Machine-learning estimates, not calculations

Pd(111) on NiSi(210) (MnP structure) by estimated r²SCAN+rVV10 (remark: this method has passed no lab check, and failed one on pairs that react) -> ideal work of separation 3.92 J m-2
Sb(0001) on Si2N2O(010) (sinoite structure) by estimated r²SCAN+rVV10 (remark: this method failed its lab check) -> ideal work of separation 0.52 J m-2
indium germanate (010) covered by nickel monoboride (010) by estimated r²SCAN+rVV10 (remark: this method failed a lab check: work of separation) -> ideal work of separation 1.18 J m-2
gold(001) on a magnesium tungstate (1̄11) substrate by estimated r²SCAN+rVV10 (remark: this method failed a lab check: a work of adhesion's change between two substrates) -> ideal work of separation 0.56 J m-2
Pb(111) on IrO2(101) (rutile structure) by estimated r²SCAN+rVV10 (remark: this method has passed no lab check, and failed one on pairs that react) -> ideal work of separation 1.62 J m-2
Cmcm Pd3Te2(010) on I-4 Cu2ZnSnS4(100) by estimated r²SCAN+rVV10 (remark: this method failed a lab check: work of separation) -> ideal work of separation 1.47 J m-2
F-43m SiGe(110) on P213 RuSi(110) by estimated r²SCAN+rVV10 -> ideal work of separation 2.84 J m-2
trigonal germanium dioxide (101̄0) covered by SrSn₂As₂(0001) by estimated r²SCAN+rVV10 (remark: this method failed a lab check: work of separation) -> ideal work of separation 1.36 J m-2
Ca₃SnO(100) covered by tin dioxide (100) by estimated r²SCAN+rVV10 -> ideal work of separation 1.38 J m-2
zinc selenide (110) covered by rubidium auride oxide (110) by estimated r²SCAN+rVV10 -> ideal work of separation 0.68 J m-2
bismuth selenide (0001) covered by tin(110) by estimated r²SCAN+rVV10 (remark: this method failed a lab check: work of separation) -> ideal work of separation 0.37 J m-2
diplatinum silicide (112) covered by tantalum triselenide (001) by estimated r²SCAN+rVV10 -> ideal work of separation 1.05 J m-2
niobium phosphide (103) covered by hexagonal yttrium disilicide (101̄1) by estimated r²SCAN+rVV10 -> ideal work of separation 1.82 J m-2
yttrium oxyfluoride (0001) covered by strontium(0001) by estimated r²SCAN+rVV10 (remark: this method failed a lab check: work of separation) -> ideal work of separation 0.46 J m-2
zirconium trialuminide (001) covered by MnGa(001) by estimated r²SCAN+rVV10 -> ideal work of separation 3.96 J m-2
RbHoSe₂(101̄4) covered by tin(110) by estimated r²SCAN+rVV10 (remark: this method failed a lab check: work of separation) -> ideal work of separation 0.53 J m-2
Pm-3m VRh3(110) on Fddd BaAu2P4(001) by estimated r²SCAN+rVV10 (remark: this method failed a lab check: work of separation) -> ideal work of separation 3.55 J m-2
tantalum dioxide (100) covered by TiW(110) [bcc (110)] by estimated r²SCAN+rVV10 -> ideal work of separation 2.79 J m-2
LaRu₂(100) covered by calcium(100) by estimated r²SCAN+rVV10 -> ideal work of separation 2.07 J m-2
Pmmn Cu3Sn(100) on C2/m Ca3V2O8(100) by estimated r²SCAN+rVV10 (remark: this method failed a lab check: work of separation) -> ideal work of separation 0.62 J m-2
VRh₃(111) covered by Ti₆O(0001) by estimated r²SCAN+rVV10 -> ideal work of separation 5.48 J m-2
Fd-3m TiW(110) [bcc (110)] on Fm-3m HfN(100) by estimated r²SCAN+rVV10 -> ideal work of separation 2.86 J m-2
TiPtGe(100) covered by CuAu₃(110) by estimated r²SCAN+rVV10 (remark: this method failed a lab check: work of separation) -> ideal work of separation 2.97 J m-2
NbRh₃(110) covered by Bi₃Se₄(0001) by estimated r²SCAN+rVV10 -> ideal work of separation 2.77 J m-2